compound  symmetry  method  transverse sound speed [km/s]
Bi5In3O  I4/mcm, #140  ML-r²SCAN  1.072
Ra3(BO3)2  C2/m  ML-r²SCAN  1.76
Ti2Zr2Nb  C2/m, #12  ML-r²SCAN  2.13
K2Mn5Cd2O12  Cmce  ML-r²SCAN+U  3.11
Sr7Lu4GeB2O18  P3221, #154  ML-r²SCAN  2.99
CuTiGeS4  Imma, #74  ML-r²SCAN  3.18
HoPtPb  F-43m, #216  ML-r²SCAN  1.66
YNiTiS5  Pnnm, #58  ML-r²SCAN+rVV10  3.03
Sc2Cu  I4/mmm, #139  ML-r²SCAN  3.07
TmPt  Pm-3m, #221  ML-r²SCAN  1.65
VIrPO6  P-31c, #163  ML-r²SCAN+U  4.18
GeSbTe2  R3m, #160  ML-r²SCAN+rVV10  1.47
ThMg4Nb8Sn3O32  R3m  ML-r²SCAN  3.63
TaNb2Si  C222, #21  ML-r²SCAN  3.10
Y8Ag5BTe7S4  P21/c  ML-r²SCAN  2.28
Mg2Ta12Ti9In22Rh3  Cm  ML-r²SCAN  2.30